# Values estimated by a neural network for materials that may not exist

At the ML-r2SCAN+rVV10 level, amorphous Si71Al29 (mass density 2.462 g cm⁻³) (remark: a learned potential made the glass) shows an energy of formation ΔEf of 0.18 eV atom⁻¹.